Surrogate-model predictions

ML-predicted HSE06 run on monoclinic HfO2, K interstitial as a nearest neighbour of the K interstitial finished: binding energy of the complex formed via K_i(+1) + K_i(+1) → K_i–K_i(+2) = -0.12 eV